Machine-learning estimates for possibly hypothetical materials (not simulated directly).

When VCr2Mn3 [P4/mmm, No. 123] is calculated with ML-r2SCAN meta-GGA, the universal anisotropy index is 0.196.
We ran ML-r2SCAN meta-GGA on NdHf3Te6S2 [Cmcm, No. 63] and found that its universal anisotropy index is 1.64.
We ran ML-r2SCAN meta-GGA on Ca2YLiSi4 [P2/m, No. 10] and found that its universal anisotropy index is 0.30.
When AgAsSeS [Pm, No. 6] is calculated with ML-r2SCAN meta-GGA, the universal anisotropy index is 2.00.
We ran ML-r2SCAN meta-GGA on Ca2In6Ni [R-3m, No. 166] and found that its universal anisotropy index is 0.57.
We ran ML-r2SCAN meta-GGA on Ni6GaSb [P-6m2, No. 187] and found that its universal anisotropy index is 0.141.
When HfW7O24 [P-1, No. 2] is calculated with ML-r2SCAN+U, the universal anisotropy index is 1.35.
We ran ML-r2SCAN meta-GGA on K2Cr2O7 [P-1] and found that its universal anisotropy index is 1.21.
We ran ML-r2SCAN+rVV10 on Cs2PbBr2Cl2 [I4/mmm, No. 139] and found that its universal anisotropy index is 4.0.
When LaRh6Sn3Sb [P-6m2, No. 187] is calculated with ML-r2SCAN meta-GGA, the universal anisotropy index is 0.151.
When Sr4As2Te [I41/amd, No. 141] is calculated with ML-r2SCAN+rVV10, the universal anisotropy index is 1.53.
When BaRu4B4 [P42/n, No. 86] is calculated with ML-r2SCAN meta-GGA, the universal anisotropy index is 0.243.
When CaAs2 [Pnma] is calculated with ML-r2SCAN meta-GGA, the universal anisotropy index is 0.44.
When Y4MgZnAl2 [R-3m, No. 166] is calculated with ML-r2SCAN meta-GGA, the universal anisotropy index is 1.01.
When Th3Sc3Nb6Si3Bi [P-6] is calculated with ML-r2SCAN meta-GGA, the universal anisotropy index is 0.223.
When Ba3La2In2 [R-3m, No. 166] is calculated with ML-r2SCAN meta-GGA, the universal anisotropy index is 0.86.
When BaSr5Zr5TiAu12 [P3, No. 143] is calculated with ML-r2SCAN meta-GGA, the universal anisotropy index is 0.49.
When Ca2Cu2In3 [C2/m, No. 12] is calculated with ML-r2SCAN meta-GGA, the universal anisotropy index is 0.84.
We ran ML-r2SCAN meta-GGA on Ti5Rh [P4/mmm, No. 123] and found that its universal anisotropy index is 0.67.
We ran ML-r2SCAN meta-GGA on AlF2 [C2/c] and found that its universal anisotropy index is 1.59.
When Mg5As3H [I4/mcm, No. 140] is calculated with ML-r2SCAN meta-GGA, the universal anisotropy index is 0.153.
When Ti2Pd3Si [P-1, No. 2] is calculated with ML-r2SCAN meta-GGA, the universal anisotropy index is 1.33.
We ran ML-r2SCAN+rVV10 on Sc4PdTeSe2 [P2/m] and found that its universal anisotropy index is 0.98.
When Sc3Ga4Sn [R-3m, No. 166] is calculated with ML-r2SCAN meta-GGA, the universal anisotropy index is 1.43.